Surrogate-model predictions

At the ML-predicted HSE06 level, Sc on Al's site next to Sr on Al's site in wurtzite AlN (space group P63mc) shows a binding energy (positive if they attract) (Sc_Al(0) + Sr_Al(+2) → Sc_Al–Sr_Al(+2)) of -0.02 eV. According to ML-HSE06, Ta migration by the interstitial mechanism in Sc2O3 (space group Ia-3) (bixbyite, charge +2) has a migration barrier of 2.47 eV. According to ML-estimated HSE06, the H_i-K_Ga associate in ZB gallium arsenide has a binding energy (positive if they attract) (Fermi level at the valence band's top) of 0.87 eV. According to surrogate r2SCAN, Ga migration by the interstitial mechanism in YF3 (space group Pnma) (orthorhombic, charge +1) has a migration barrier of 0.99 eV. At the ML-predicted HSE06 level, the Na_i-Hf_Ge associate in α-quartz germanium dioxide (space group P3121) shows a binding energy (positive if they attract) (between neutral defects) of 0.28 eV. According to estimated HSE06, the V_Hf-La_Zr associate in HZO (space group Pc) (an ordered alloy) has a binding energy (positive if they attract) (La_Zr(+1) + v_Hf(0) → La_Zr–v_Hf(+1)) of 1.62 eV. According to ML-predicted r2SCAN, Co_i diffusion in diamond-cubic silicon (+2 charge state) has a migration barrier of 0.62 eV. According to ML-predicted HSE06, the V_Be-P_Be associate in alpha-beryllium oxide (remark: shallow levels aren't counted) has a transition level above valence band (+2/+1) of 0.73 eV. According to estimated HSE06, the N_O-As_Zr associate in monoclinic zirconia (space group P21/c) (remark: shallow levels aren't counted) has a transition level above valence band (+6/+5) of 0.67 eV. At the ML-estimated HSE06 level, the Cr_i-Ge_Ga associate in wurtzite gallium nitride (remark: shallow levels aren't counted) shows a transition level above valence band (+3/+2) of 1.09 eV. According to ML-estimated HSE06, the C_O-B_Hf associate in m-hafnium oxide has a binding energy (positive if they attract) (B_Hf(-1) + C_O(+4) → B_Hf–C_O(+3)) of 4.36 eV. According to ML-predicted HSE06, the K_i-Ga_i associate in monoclinic gallium oxide has a binding energy (positive if they attract) (Ga_i(+1) + K_i(+1) → Ga_i–K_i(+2)) of -0.17 eV. According to estimated HSE06, the Cl_C-Be_C associate in 4H-silicon carbide has a binding energy (positive if they attract) (Be_C(-2) + Cl_C(+1) → Be_C–Cl_C(-1)) of 1.65 eV. At the ML-predicted HSE06 level, the Cr_i-Hf_La associate in hexagonal lanthanum oxide (space group P-3m1) shows a binding energy (positive if they attract) (Fermi level at mid-gap) of 0.39 eV. According to surrogate HSE06, the Mn_i-O_Te associate in zinc-blende cadmium telluride has a binding energy (positive if they attract) (Fermi level at the conduction band's bottom) of 0.31 eV. According to surrogate HSE06, the P_B-Mg_B associate in c-boron nitride (remark: shallow levels aren't counted) has a transition level below conduction band (+1/-1) of 0.91 eV. At the ML-estimated HSE06 level, Ga on Ge's site next to interstitial N in diamond-cubic Ge (space group Fd-3m) shows a binding energy (positive if they attract) (Ga_Ge(-1) + N_i(+1) → Ga_Ge–N_i(0)) of 0.75 eV. According to ML-HSE06, the Ga_Si-Ag_Si associate in α-quartz silica (space group P3221) (remark: shallow levels aren't counted) has a transition level above valence band (+1/0) of 0.5 eV. At the surrogate HSE06 level, the Se_O-Fe_Al associate in θ-alumina shows a binding energy (positive if they attract) (Fe_Al(-2) + Se_O(0) → Fe_Al–Se_O(-2)) of 0.73 eV. At the estimated HSE06 level, the P_O-Al_Cu associate in cuprite cuprous oxide (remark: shallow levels aren't counted) shows a transition level above valence band (+1/0) of 1.54 eV. According to ML-predicted HSE06, Br on Si's site next to interstitial Ni in zinc-blende SiGe (space group F-43m) (an ordered alloy) has a binding energy (positive if they attract) (Br_Si(+3) + Ni_i(0) → Br_Si–Ni_i(+3)) of 0.05 eV. At the ML-estimated HSE06 level, Br on S's site next to Ti on Mo's site in 2H-MoS2 (space group P63/mmc) shows a binding energy (positive if they attract) (between neutral defects) of 1.99 eV. According to ML-predicted HSE06, the Si_Al-Cl_As associate in zinc-blende aluminum arsenide (space group F-43m) (remark: shallow levels aren't counted) has a transition level above valence band (+2/+1) of 0.74 eV. According to ML-HSE06, Fe migration by the vacancy mechanism in TiO2 (space group I41/amd) (anatase, on Ti's site, paired with a vacancy of Ti, charge -4) has a migration barrier of 2.2 eV.